{"compound": "crystalline Pt3Nb on amorphous Al2O3 with 7 O/nm² between them", "method": "ML-DFT (r2SCAN)", "remark": "a learned potential made the glass", "work of separation W_sep without relaxation [J/m2]": 2.7}
{"compound": "W₂FeNi₆", "space_group": "C2/m", "system": "(311̄) facet", "method": "ML-DFT (r2SCAN)", "WF [eV]": 5.0}
{"compound": "ScIn₃/Si(111) contact", "method": "ML-r2SCAN with HSE06 band edges", "remark": "this method failed a lab check", "n-type Schottky barrier height [eV]": 0.3}
{"compound": "Y₀.₅Bi₀.₅ScO₃/SrZr₀.₂₅Hf₀.₇₅O₃ on Ca₀.₅Pb₀.₅HfO₃(001)", "method": "an ML model of a dielectric-dependent hybrid+SOC", "remark": "this method failed a lab check", "valence band offset ΔE_v (positive if lower in SrZr₀.₂₅Hf₀.₇₅O₃) [eV]": 1.4}
{"compound": "Al0.4375Ga0.5625N/In0.125Al0.75Ga0.125N on GaN(0001)", "method": "ML-HSE06+SOC", "remark": "this method failed a lab check", "conduction band offset ΔE_c (positive if lower in Al₀.₄₃₇₅Ga₀.₅₆₂₅N) [eV]": 0.0}
{"compound": "O₃HI₂RhS", "space_group": "C2/c", "method": "ML-r2SCAN+rVV10", "CBM effective mass [m_e]": 1.0}
{"compound": "MgSiP2", "space_group": "I-42d", "system": "Mg migration by the interstitial mechanism, charge: 2, path: the easiest", "method": "ML-r2SCAN on a learned potential's paths", "E_mig [eV]": 0.3}
{"compound": "Ho2GeSi", "space_group": "Amm2", "method": "ML-DFT (r2SCAN)", "shear modulus [GPa]": 66}
{"compound": "Ta3Ti6AuO24", "space_group": "R3", "method": "ML-DFT (r2SCAN)", "valence-band hole effective mass [m_e]": 8}
{"compound": "GaN covered by amorphous Zr₀.₆Si₀.₄O₁.₇₁N₀.₁₉", "method": "ML-r2SCAN with hybrid band edges", "remark": "a learned potential made the glass; this method failed a lab check", "conduction band offset (CBO, Zr₀.₆Si₀.₄O₁.₇₁N₀.₁₉ relative to GaN) [eV]": 2.0}
{"compound": "TiSb2 on Ga2AsP(001)", "method": "ML-r2SCAN with HSE06 band edges", "remark": "this method failed a lab check", "n-type Schottky barrier height [eV]": 1.1}
{"compound": "Li₄Mn₃O₇", "space_group": "P1̄", "method": "ML-r2SCAN+U", "bulk elastic modulus [GPa]": 109}
{"compound": "Mg₃Rh₂Zn₄", "space_group": "C2/m", "method": "ML-DFT (r2SCAN)", "formation enthalpy [eV atom⁻¹]": -0.3}
{"compound": "Sr₂NiScPO₃", "space_group": "P4/nmm", "method": "ML-DFT (r2SCAN)", "bare plasma frequency ω_pl [eV]": 2.8}
{"compound": "amorphous Zn57Nb23Zr20 oxide", "method": "ML-r2SCAN+rVV10", "remark": "a learned potential made the glass", "energy of formation [eV atom⁻¹]": -2.5}
{"compound": "Pna21 CdP2(100) on Fm-3m Cs2PtCl6(111)", "method": "ML-r2SCAN+rVV10", "remark": "this method failed a lab check", "work per unit area to separate the interface into two free surfaces [J/m2]": 0.3}
{"compound": "amorphous HfO₂ with an Ir₃Ni overlayer, interfacial oxygen 2 nm⁻²", "method": "ML-DFT (r2SCAN)", "remark": "a learned potential made the glass; this method failed a lab check", "Φ_m,eff [eV]": 5.0}
{"compound": "Ca2Pb", "space_group": "Pnma", "system": "Fe on Pb's site, in the growth that favours it most", "method": "ML-r2SCAN with HSE06 band edges", "remark": "further charges may be stable", "formation energy ΔE_f with the Fermi level at the center of the bandgap [eV]": 1.3}
{"compound": "SrAcNb₂O₃N₃", "space_group": "Pmc2₁", "system": "(111) facet", "method": "ML-DFT (r2SCAN)", "ionisation energy [eV]": 4.6}
{"compound": "NiGe(101) deposited on rhombohedral LaAlO₃(112̄0)", "method": "ML-r2SCAN+rVV10", "remark": "this method failed a lab check", "work per unit area to separate the interface into two free surfaces [J/m2]": 1.2}
{"compound": "HgFeSn₂Sb₄", "space_group": "P4", "system": "(210) facet", "method": "ML-RPBE", "E_surf [J/m2]": 0.2}
{"compound": "ThSi", "space_group": "Pnma", "system": "(111) surface", "method": "ML-DFT (PBEsol)", "WF [eV]": 3.4}
{"compound": "amorphous Ag38Se62", "method": "ML-r2SCAN+rVV10", "remark": "a learned potential made the glass", "tensile modulus [GPa]": 32}
{"compound": "Na₂MgSi₅O₁₂", "space_group": "P2/c", "system": "silicon-site aluminum", "method": "ML-r2SCAN with HSE06 band edges", "remark": "further charges may be stable", "acceptor level (0/-) above E_v [eV]": 1.7}